Estimates for ideal, clean interfaces

estimated r²SCAN+rVV10 predicts that the P6<sub>3</sub>mc GaN(10-10)/Pmmm KAuO<sub>2</sub>(011) interface has a W<sub>sep</sub> of 1.18 J/m². estimated r²SCAN+rVV10 gives the P6<sub>3</sub>/mmc Co(10-10)/Cmcm ZrGe<sub>2</sub>(021) interface a W<sub>sep</sub> of 2.88 J/m². estimated r²SCAN+rVV10 gives the P6<sub>3</sub>/mmc Os(0001)/P6<sub>3</sub>/mmc PdTe(0001) interface a W<sub>sep</sub> of 3.17 J/m². estimated r²SCAN+rVV10 gives I4/mmm NbGa3(001) on Pm-3m Cu3Au(100) a W<sub>sep</sub> of 4.05 J/m². estimated r²SCAN+rVV10 gives the C2/m NbTe<sub>2</sub>(10-1)/Ibam V<sub>6</sub>Si<sub>5</sub>(010) interface a W<sub>sep</sub> of 1.37 J/m². estimated r²SCAN+rVV10 predicts that the Pm-3m LaMg(110)/P6<sub>3</sub>/mmc LiO(11-20) interface (remark: this method failed a lab check: work of separation) has a W<sub>sep</sub> of 6.17 J/m². estimated r²SCAN+rVV10 gives Im-3m W(110) on P42/nmc HfO2(101) (remark: this method failed a lab check: work of separation) a W<sub>sep</sub> of 1.82 J/m². estimated r²SCAN+rVV10 gives the R-3m Al<sub>4</sub>C<sub>3</sub>(0001)/P2<sub>1</sub>/c Ag<sub>2</sub>SiS<sub>3</sub>(10-1) interface a W<sub>sep</sub> of 0.54 J/m². estimated r²SCAN+rVV10 gives the Pm-3m Cu<sub>3</sub>Au(100)/Fm-3m Co<sub>2</sub>MnGa(100) interface a W<sub>sep</sub> of 3.7 J/m². estimated r²SCAN+rVV10 gives the I4/mmm VNi<sub>3</sub>(001)/I4/mmm Na<sub>4</sub>OI<sub>2</sub>(001) interface (remark: this method failed a lab check: work of separation) a W<sub>sep</sub> of 0.62 J/m². estimated r²SCAN+rVV10 gives the Cmcm Pd<sub>3</sub>Te<sub>2</sub>(010)/Fm-3m LiCl(100) interface (remark: this method failed a lab check: work of separation) a W<sub>sep</sub> of 0.39 J/m². estimated r²SCAN+rVV10 predicts that the Fm-3m AcH<sub>2</sub>(111)/Fd-3m Bi<sub>2</sub>Ir<sub>2</sub>O<sub>7</sub>(111) interface has a W<sub>sep</sub> of 3.81 J/m². estimated r²SCAN+rVV10 gives the Fm-3m VN(100)/P-4m2 InGaSb<sub>2</sub>(100) [zincblende (110)] interface (remark: this method failed a lab check: work of separation) a W<sub>sep</sub> of 0.66 J/m². estimated r²SCAN+rVV10 predicts that the Im-3m Mo(100)/I4<sub>1</sub>/amd ZrSiO<sub>4</sub>(100) interface (remark: this method failed a lab check: work of separation) has a W<sub>sep</sub> of 1.56 J/m². estimated r²SCAN+rVV10 gives the P4/mmm MnIr(112)/Pnma BaCO<sub>3</sub>(001) interface (remark: this method failed a lab check: work of separation) a W<sub>sep</sub> of 0.85 J/m². estimated r²SCAN+rVV10 predicts that the P4<sub>2</sub>/mnm IrO<sub>2</sub>(110)/P-42<sub>1</sub>m AgYTe<sub>2</sub>(001) interface (remark: this method failed a lab check: work of separation) has a W<sub>sep</sub> of 1.76 J/m². estimated r²SCAN+rVV10 predicts that W(110)/Sr-terminated SrMoO<sub>3</sub>(001) (remark: this method has passed no lab check, and failed one on pairs that react) has a W<sub>sep</sub> of 1.43 J/m². estimated r²SCAN+rVV10 predicts that the Fm-3m HfO<sub>2</sub>(110)/I-42d CuBS<sub>2</sub>(101) interface has a W<sub>sep</sub> of 0.96 J/m². estimated r²SCAN+rVV10 predicts that the Cmcm TaB(111)/F-43m CdTe(110) interface (remark: this method failed a lab check: work of separation) has a W<sub>sep</sub> of 1.3 J/m². estimated r²SCAN+rVV10 predicts that Na(110) on BN(0001) (layered boron nitride structure) (remark: this method failed its lab check) has a W<sub>sep</sub> of 0.19 J/m². estimated r²SCAN+rVV10 predicts that Pm-3m ThRh3(110) on Pbcn FeAl3Si2(001) has a W<sub>sep</sub> of 4.96 J/m². estimated r²SCAN+rVV10 predicts that P42/mnm IrO2(101) on Pm-3m NdHg(111) has a W<sub>sep</sub> of 4.12 J/m². estimated r²SCAN+rVV10 predicts that the I4/mcm Hf<sub>2</sub>Ge(101)/Fm-3m TaC(100) interface has a W<sub>sep</sub> of 2.77 J/m². estimated r²SCAN+rVV10 predicts that the P4/mmm Sr<sub>2</sub>Nb<sub>5</sub>O<sub>9</sub>(001)/C2/m Hf<sub>2</sub>Te(001) interface has a W<sub>sep</sub> of 1.08 J/m². estimated r²SCAN+rVV10 predicts that the Pm-3m CsAu(100)/Pm-3m BaZrO<sub>3</sub>(100) interface has a W<sub>sep</sub> of 0.63 J/m². estimated r²SCAN+rVV10 gives the I-42d AgGaSe<sub>2</sub>(101)/P6<sub>3</sub>/mmc AgAlO<sub>2</sub>(10-10) interface a W<sub>sep</sub> of 0.75 J/m². estimated r²SCAN+rVV10 predicts that the Pnma HfSi(001)/Ibam Ba<sub>2</sub>ZnBi<sub>2</sub>(010) interface (remark: this method failed a lab check: work of separation) has a W<sub>sep</sub> of 0.95 J/m². estimated r²SCAN+rVV10 predicts that the C2/m TaTe<sub>2</sub>(20-1)/Fm-3m Ag(111) interface has a W<sub>sep</sub> of 0.96 J/m². estimated r²SCAN+rVV10 gives P4/mmm TaRu(101) on Ibam V6Si5(110) a W<sub>sep</sub> of 4.46 J/m². estimated r²SCAN+rVV10 predicts that the Fm-3m CaO(100)/Pm-3m PbTiO<sub>3</sub>(100) interface has a W<sub>sep</sub> of 1.29 J/m². estimated r²SCAN+rVV10 gives the Fm-3m Rh(100)/Pnma LaGaO<sub>3</sub>(001) interface (remark: this method failed a lab check: work of separation) a W<sub>sep</sub> of 1.88 J/m². estimated r²SCAN+rVV10 gives the R-3m NiCl<sub>2</sub>(0001)/P-43m Cu<sub>3</sub>VS<sub>4</sub>(110) interface a W<sub>sep</sub> of 0.27 J/m².